Neural-network predictions for known or invented materials:

Task: estimate the ML-r²SCAN+rVV10 result for amorphous SiO2–B2O3–CaO (86.8 mol% SiO2, 5.8 mol% B2O3, 7.4 mol% CaO) (remark: a learned potential made the glass).
Answer: ΔE_f -2.95 eV per atom

Q: What does ML-r²SCAN+rVV10 give for amorphous Y25C34N17H24 (at.%, 2.474 g/cm3) (remark: a learned potential made the glass)?
A: The ΔE_f is -0.67 eV per atom.

Q: What does ML-r²SCAN+rVV10 give for amorphous La0.47Hf0.27Zr0.26O0.38N0.92 (remark: a learned potential made the glass)?
A: The ΔE_f is -2.24 eV per atom.

Q: What does ML-r²SCAN+rVV10 give for amorphous HfO2–Sc2O3–La2O3 (60.1 mol% HfO2, 30.1 mol% Sc2O3, 9.8 mol% La2O3) (remark: a learned potential made the glass)?
A: The ΔE_f is -3.77 eV per atom.

Q: What does ML-r²SCAN+rVV10 give for amorphous Nb62Ti38 oxide (remark: a learned potential made the glass)?
A: The ΔE_f is -3.00 eV per atom.

Task: estimate the ML-r²SCAN+rVV10 result for amorphous Si59Zn31Hf10 oxide (remark: a learned potential made the glass).
Answer: ΔE_f -2.71 eV per atom

Q: What does ML-r²SCAN+rVV10 give for amorphous Ge10Si61Te29 (at.%) (remark: a learned potential made the glass)?
A: The ΔE_f is 0.13 eV per atom.

Q: What does ML-r2SCAN meta-GGA give for Ni54W33B13 glass (at.%) (remark: a learned potential made the glass)?
A: The ΔE_f is 0.09 eV per atom.

Task: estimate the ML-r²SCAN+rVV10 result for amorphous SiO2–Ta2O5–TiO2 (69.9 mol% SiO2, 20.5 mol% Ta2O5, 9.6 mol% TiO2) (remark: a learned potential made the glass).
Answer: ΔE_f -3.00 eV per atom

Task: estimate the ML-r²SCAN+rVV10 result for amorphous Al69Lu17Ti14 oxide (remark: a learned potential made the glass).
Answer: ΔE_f -3.34 eV per atom

Q: What does ML-r2SCAN meta-GGA give for W50Ti50 glass (remark: a learned potential made the glass)?
A: The ΔE_f is 0.20 eV per atom.

Q: What does ML-r²SCAN+rVV10 give for amorphous HfO2–ZrO2–Nb2O5 (48.9 mol% HfO2, 44.7 mol% ZrO2, 6.4 mol% Nb2O5) (remark: a learned potential made the glass)?
A: The ΔE_f is -3.58 eV per atom.

Q: What does ML-r²SCAN+rVV10 give for amorphous Si39N33C28 (3.075 g/cm3) (remark: a learned potential made the glass)?
A: The ΔE_f is -0.39 eV per atom.

Task: estimate the ML-r2SCAN meta-GGA result for Co32Fe30Ni19Nb19 glass (at.%) (remark: a learned potential made the glass).
Answer: ΔE_f 0.05 eV per atom

Task: estimate the ML-r²SCAN+rVV10 result for amorphous H47N11Si42 (2.088 g/cm3) (remark: a learned potential made the glass).
Answer: ΔE_f -0.06 eV per atom

Task: estimate the ML-r²SCAN+rVV10 result for amorphous B71H8Si21 (1.640 g/cm3) (remark: a learned potential made the glass).
Answer: ΔE_f 0.32 eV per atom

Q: What does ML-r²SCAN+rVV10 give for amorphous GeO2–Ga2O3–In2O3–ZnO (55.7 mol% GeO2, 17.1 mol% Ga2O3, 9.5 mol% In2O3, 17.7 mol% ZnO) (remark: a learned potential made the glass)?
A: The ΔE_f is -1.79 eV per atom.

Q: What does ML-r²SCAN+rVV10 give for amorphous C32H41Si27 (2.379 g/cm3) (remark: a learned potential made the glass)?
A: The ΔE_f is -0.01 eV per atom.

Task: estimate the ML-r²SCAN+rVV10 result for amorphous C23H19Si58 (2.199 g/cm3) (remark: a learned potential made the glass).
Answer: ΔE_f 0.19 eV per atom

Task: estimate the ML-r²SCAN+rVV10 result for amorphous TiO2–Ta2O5–GeO2 (85.9 mol% TiO2, 4.7 mol% Ta2O5, 9.4 mol% GeO2) (remark: a learned potential made the glass).
Answer: ΔE_f -3.13 eV per atom

Task: estimate the ML-r2SCAN meta-GGA result for amorphous Zr34Fe54Ni12 (remark: a learned potential made the glass).
Answer: ΔE_f -0.03 eV per atom

Q: What does ML-r²SCAN+rVV10 give for amorphous SiO2–Ta2O5–HfO2 (69.9 mol% SiO2, 22.7 mol% Ta2O5, 7.4 mol% HfO2) (remark: a learned potential made the glass)?
A: The ΔE_f is -3.01 eV per atom.

Q: What does ML-r²SCAN+rVV10 give for amorphous La61Si11C24H4 (at.%, 2.296 g/cm3) (remark: a learned potential made the glass)?
A: The ΔE_f is -0.17 eV per atom.

Q: What does ML-r²SCAN+rVV10 give for amorphous C60H19N11Si10 (2.733 g/cm3) (remark: a learned potential made the glass)?
A: The ΔE_f is 0.17 eV per atom.